Estimated by a model fitted to DFT

Q: What does ML-r²SCAN+rVV10 give for a LaCuO3(10-14)/MgF2(100) junction (remark: this method failed a lab check: work of separation)?
A: The work of separation per unit area is 1.2 J/m^2.

Q: What does ML-r²SCAN+rVV10 give for a Mg(10-10)/SrGa4(103) junction?
A: The work of separation per unit area is 1.3 J/m^2.

Task: estimate the ML-r²SCAN+rVV10 result for a Ta3AlC2(0001)/Ba4Ta2O9(0001) junction (remark: this method failed a lab check: work of separation).
Answer: work of separation per unit area 0.7 J/m^2

Task: estimate the ML-r²SCAN+rVV10 result for P-3m1 PtSe2(0001) on F-43m CuBr(110) (remark: this method failed a lab check: work of separation).
Answer: work of separation per unit area 0.2 J/m^2

Task: estimate the ML-r²SCAN+rVV10 result for La(111) on top of ZrSi(111) (remark: this method has passed no lab check, and failed one on pairs that react).
Answer: interface separation energy 2.3 J/m^2

Task: estimate the ML-r²SCAN+rVV10 result for a Nb6C5(021)/ZrMo2(111) junction.
Answer: work of separation per unit area 4.9 J/m^2

Q: What does ML-r²SCAN+rVV10 give for a Li2PdO2(001)/tetragonal PbTiO3(100) junction?
A: The work of separation per unit area is 1.7 J/m^2.

Task: estimate the ML-r²SCAN+rVV10 result for I41/amd YSi2(001) on F-43m InSb(100) (remark: this method failed a lab check: work of separation).
Answer: work of separation per unit area 1.4 J/m^2

Q: What does ML-r²SCAN+rVV10 give for an ε-GaSe(0001)/InOF(100) junction?
A: The work of separation per unit area is 0.4 J/m^2.

Q: What does ML-r²SCAN+rVV10 give for a WSi2(101)/Ta(110) junction?
A: The work of separation per unit area is 4.6 J/m^2.

Q: What does ML-r²SCAN+rVV10 give for P-6m2 MoC(10-10) on I4/mmm Gd2BiO2(101)?
A: The work of separation per unit area is 1.9 J/m^2.

Q: What does ML-r²SCAN+rVV10 give for a Zr5Ge3(0001)/RuAl2(001) junction (remark: this method failed a lab check: work of separation)?
A: The work of separation per unit area is 2.8 J/m^2.

Q: What does ML-r²SCAN+rVV10 give for a BaAg5(10-10)/rhombohedral GeTe(11-20) junction (remark: this method failed a lab check: work of separation)?
A: The work of separation per unit area is 1.2 J/m^2.

Task: estimate the ML-r²SCAN+rVV10 result for C2/m TaSb2(10-1) on P63/mmc Ru(0001).
Answer: work of separation per unit area 2.4 J/m^2

Task: estimate the ML-r²SCAN+rVV10 result for Fd-3m SrPd2(111) on P-3m1 SrZn2P2(0001) (remark: this method failed a lab check: work of separation).
Answer: work of separation per unit area 1.6 J/m^2

Q: What does ML-r²SCAN+rVV10 give for Al3Sc(111) on top of B-ended YB2(0001) (remark: this method has passed no lab check, and failed one on pairs that react)?
A: The interface separation energy is 4.3 J/m^2.

Task: estimate the ML-r²SCAN+rVV10 result for R-3m Ti5Al2C3(0001) on Pbcn Mo2C(010).
Answer: work of separation per unit area 4.7 J/m^2

Q: What does ML-r²SCAN+rVV10 give for a SrTa2O6(001)/Sr2GeSe4(100) junction?
A: The work of separation per unit area is 0.8 J/m^2.

Q: What does ML-r²SCAN+rVV10 give for P6/mmm HfB2(0001) on Pm-3m TaIr3(111)?
A: The work of separation per unit area is 6 J/m^2.

Q: What does ML-r²SCAN+rVV10 give for a FeP2(010)/Ba4As2O(101) junction?
A: The work of separation per unit area is 0.9 J/m^2.

Task: estimate the ML-r²SCAN+rVV10 result for a TaP(103)/IrO2(100) junction.
Answer: work of separation per unit area 2.6 J/m^2

Task: estimate the ML-r²SCAN+rVV10 result for a NiGe(001)/LuPd(110) junction.
Answer: work of separation per unit area 2.6 J/m^2

Task: estimate the ML-r²SCAN+rVV10 result for a Nb(110)/Ho2O2Se(01-11) junction (remark: this method failed a lab check: work of separation).
Answer: work of separation per unit area 2.1 J/m^2

Q: What does ML-r²SCAN+rVV10 give for a NbGa3(101)/InPS4(100) junction (remark: this method failed a lab check: work of separation)?
A: The work of separation per unit area is 1.5 J/m^2.

Task: estimate the ML-r²SCAN+rVV10 result for an In4Sn3O12(01-1)/GaS(0001) junction.
Answer: work of separation per unit area 0.4 J/m^2

Q: What does ML-r²SCAN+rVV10 give for a SmRh(110)/Si(111) junction (remark: this method failed a lab check: work of separation)?
A: The work of separation per unit area is 2.9 J/m^2.

Task: estimate the ML-r²SCAN+rVV10 result for a CoCr2O4(100)/MgO(100) junction.
Answer: work of separation per unit area 1.3 J/m^2

Task: estimate the ML-r²SCAN+rVV10 result for P63/mmc Zr2InN(0001) on Pnma LaYO3(110) (remark: this method failed a lab check: work of separation).
Answer: work of separation per unit area 1.9 J/m^2

Task: estimate the ML-r²SCAN+rVV10 result for F-43m NiMnSb(100) on Fd-3m Ge(110) (remark: this method failed a lab check: work of separation).
Answer: work of separation per unit area 2.5 J/m^2

Task: estimate the ML-r²SCAN+rVV10 result for a ZrAl3(101)/MgPd(111) junction.
Answer: work of separation per unit area 3.4 J/m^2

Task: estimate the ML-r²SCAN+rVV10 result for a MgAl2Se4(0001)/SrCl2(111) junction.
Answer: work of separation per unit area 0.2 J/m^2

Q: What does ML-r²SCAN+rVV10 give for a HgIn(01-12)/V5Si3(100) junction?
A: The work of separation per unit area is 2.6 J/m^2.